# Values estimated by a neural network for possibly hypothetical materials (not calculations)

We ran ML-r2SCAN shifted to the HSE06 gap on hexagonal Sr₃(BO₃)As in P6₃/mmc and found that its RI (long-wavelength limit) is 2.16.
When monoclinic K₃AmBi₂S₆ in C2/m is calculated with ML-r2SCAN shifted to the HSE06 gap + SOC, the RI (long-wavelength limit) is 2.44.
When NaSn2Br5 in I4/mcm is calculated with ML-r2SCAN+rVV10 shifted to the HSE06 gap, the RI (long-wavelength limit) is 2.30.
We ran ML-r2SCAN+rVV10 shifted to the HSE06 gap on Cs2RbCa2Cl7 in C2/m and found that its RI (long-wavelength limit) is 1.61.
We ran ML-r2SCAN+rVV10 shifted to the HSE06 gap on monoclinic TlCeCl₅ in C2/c and found that its RI (long-wavelength limit) is 2.01.
We ran ML-r2SCAN+rVV10 shifted to the HSE06 gap on triclinic AlC₄N₂H₄I₃ in P1̄ and found that its RI (long-wavelength limit) is 1.90.
When orthorhombic Al₂SnO₄F₂ in Pnma is calculated with ML-r2SCAN shifted to the HSE06 gap, the RI (long-wavelength limit) is 1.67.
When monoclinic Ba₂AcCrO₆ in C2/m is calculated with ML-r2SCAN shifted to the HSE06 gap, the RI (long-wavelength limit) is 2.31.
When rhombohedral ordered Cs₀.₅K₂.₅As in R3 is calculated with ML-r2SCAN+rVV10 shifted to the HSE06 gap, the RI (long-wavelength limit) is 2.55.
When Sr2SiS4 in P21/c is calculated with ML-r2SCAN+rVV10 shifted to the HSE06 gap, the RI (long-wavelength limit) is 2.16.
When monoclinic TlBiSnS₃ in P2₁/m is calculated with ML-r2SCAN+rVV10 shifted to the HSE06 gap, the RI (long-wavelength limit) is 3.46.
We ran ML-r2SCAN shifted to the HSE06 gap on triclinic Sb₂O(SeO₄) in P1̄ and found that its RI (long-wavelength limit) is 2.12.
We ran ML-r2SCAN shifted to the HSE06 gap on orthorhombic Al₄Cu₆As₅O₂₀ in P222₁ and found that its RI (long-wavelength limit) is 1.93.
We ran ML-r2SCAN+rVV10 shifted to the HSE06 gap on orthorhombic Gd₃Y₃Zr₂Tl₆S₁₆ in Immm and found that its RI (long-wavelength limit) is 2.68.
We ran ML-r2SCAN shifted to the HSE06 gap on monoclinic SrKO₂ in C2/m and found that its RI (long-wavelength limit) is 1.68.
When triclinic C₁₂H₁₂HgI₂S₂ in P1̄ is calculated with ML-r2SCAN+rVV10 shifted to the HSE06 gap, the RI (long-wavelength limit) is 1.97.